Surrogate-model predictions

orthorhombic Co2TiSi (2 0 1) surface in Pnma / ML-DFT (r2SCAN) / E_surf: 2.33 J/m²
tetragonal HfTi2Pd2 in P4/mbm / ML-DFT (r2SCAN) / predicted VBM–CBM gap: 0.00 eV
hexagonal Re(0001)/tetragonal Ga2Te5(100) interface / ML-r²SCAN+rVV10 (remark: this method failed a lab check) / work of separation: 2.05 J/m²
orthorhombic Cs8Rb4Y9Pa3Se24 in Immm / ML-hybrid DFT (HSE06) / predicted VBM–CBM gap: 0.40 eV